Surrogate-model predictions

monoclinic O2Zr (space group P2_1/c), pair made of vanadium in an interstitial position and scandium incorporated on the zirconium sublattice by ML-hybrid DFT (HSE06) -> binding energy of the complex for Fermi level at the host's own trapped hole's level (energy cost of separating the pair) 0.46 eV
4H-CSi, chlorine–arsenic complex (Cl_{Si}–As_{Si}) by ML-predicted hybrid DFT (HSE06) -> binding energy of the complex for (As_{Si}-Cl_{Si})[2−] from As_{Si}[1+] + Cl_{Si}[2−] + e⁻ (energy cost of separating the pair) 1.18 eV
theta-Al2O3 (space group C2/m), Sr on Al's site next to interstitial Cu by ML-estimated hybrid DFT (HSE06) -> binding energy of the complex for (Sr_{Al}-Cu_{i})[2−] from Sr_{Al}[1−] + Cu_{i}[1−] (energy cost of separating the pair) 0.21 eV
GaInO4Zn (space group P2/m), cobalt–yttrium complex (Co_{i}–Y_{In}), modeled as an ordered alloy by estimated hybrid DFT (HSE06) -> binding energy of the complex for Fermi level at the valence band maximum (energy cost of separating the pair) 0.14 eV
tetragonal OSn (space group P4/nmm), Mg_{i} migration, 2+ charge state by ML-DFT (r2SCAN) -> migration barrier 0.69 eV
wurtzite OZn, lithium–indium complex (Li_{i}–In_{Zn}) by estimated hybrid DFT (HSE06) -> binding energy of the complex for (In_{Zn}-Li_{i})[2+] from In_{Zn}[1+] + Li_{i}[1+] (energy cost of separating the pair) -0.49 eV
beta-Ga2O3 (space group C2/m), Cl on O's site next to interstitial C by ML-hybrid DFT (HSE06) -> binding energy of the complex for Fermi level at the host's own trapped hole's level (energy cost of separating the pair) -1 eV
2H-S2W, rhenium–gallium complex (Re_{W}–Ga_{W}) by ML-hybrid DFT (HSE06) (remark: shallow levels aren't counted) -> charge-state transition level (0/1−) referenced to the VBM 0.07 eV
C (space group Fd-3m), palladium–nitrogen complex (Pd_{C}–N_{C}) by ML-predicted hybrid DFT (HSE06) (remark: shallow levels aren't counted) -> charge-state transition level (1+/0) referenced to the VBM 1.63 eV
zinc-blende ZnS (space group F-43m), Mg on Zn's site next to Na on Zn's site by ML-predicted hybrid DFT (HSE06) (remark: shallow levels aren't counted) -> charge-state transition level (0/1−) referenced to the VBM 0.08 eV
zinc-blende GeSi, magnesium–hydrogen complex (Mg_{Ge}–H_{Si}), modeled as an ordered alloy by ML-estimated hybrid DFT (HSE06) (remark: shallow levels aren't counted) -> charge-state transition level (0/1−) referenced to the VBM 0.09 eV
low quartz (O2Si), lithium–beryllium complex (Li_{i}–Be_{Si}) by ML-estimated hybrid DFT (HSE06) -> binding energy of the complex for Fermi level in the middle of the gap (energy cost of separating the pair) 3.12 eV